According to ML-HSE06 with spin–orbit coupling, the Ga₀.₁₂₅Al₀.₈₇₅Sb–In₀.₄₃₇₅Al₀.₃₇₅Ga₀.₁₈₇₅As heterointerface on In₀.₇₅Al₀.₂₅As(001) (remark: this method failed a lab check) has an electron barrier from the first layer into the second of -0.71 eV.
At the ML-HSE06 with spin–orbit coupling level, the Al₀.₃₇₅Ga₀.₆₂₅P₀.₅Sb₀.₅–AlAs heterointerface on InP(001) (remark: this method failed a lab check) shows an electron barrier from the first layer into the second of -0.21 eV.
At the ML-HSE06 with spin–orbit coupling level, the AlSb–InSb₀.₃₇₅P₀.₆₂₅ heterointerface on InP₀.₈₇₅Sb₀.₁₂₅(001) (remark: this method failed a lab check) shows an electron barrier from the first layer into the second of -0.76 eV.
According to ML-HSE06 with spin–orbit coupling, In0.25Al0.1875Ga0.5625As/In0.6875Ga0.3125As on MgS0.45Se0.55(001) (remark: this method failed a lab check) has an electron barrier from the first layer into the second of -0.45 eV.